Estimates from a network trained on simulations for real and hypothetical materials (not calculations)

Calculations on amorphous silicon titanium oxynitride (Ti/(Si+Ti) = 0.29, N/(N+O) = 0.62) with ML-r²SCAN+rVV10 (remark: a learned potential made the glass) yield an E-modulus of 164 GPa. With ML-r²SCAN+rVV10, we obtain for amorphous Hf0.41Zr0.32Ca0.14Sc0.13O1.795 (remark: a learned potential made the glass) an E-modulus of 131 GPa. Calculations on amorphous Y0.61N0.28H0.11 (density 2.348 g/cm³) with ML-r²SCAN+rVV10 (remark: a learned potential made the glass) yield an E-modulus of 80 GPa. With ML-r2SCAN, we obtain for amorphous Ni54Sc33Si13 (remark: a learned potential made the glass; the modulus is about 15% above a fully relaxed glass's) an E-modulus of 100 GPa. Calculations on amorphous aluminum scandium oxynitride (Sc/(Al+Sc) = 0.42, N/(N+O) = 0.43) with ML-r²SCAN+rVV10 (remark: a learned potential made the glass) yield an E-modulus of 161 GPa. With ML-r²SCAN+rVV10, we obtain for amorphous tantalum zirconium oxynitride (Zr/(Ta+Zr) = 0.12, N/(N+O) = 0.26) (remark: a learned potential made the glass) an E-modulus of 125 GPa. Calculations on Co0.74Mo0.26 glass with ML-r2SCAN (remark: a learned potential made the glass; the modulus is about 15% above a fully relaxed glass's) yield an E-modulus of 170 GPa. Calculations on W0.86B0.14 glass with ML-r2SCAN (remark: a learned potential made the glass; the modulus is about 15% above a fully relaxed glass's) yield an E-modulus of 247 GPa.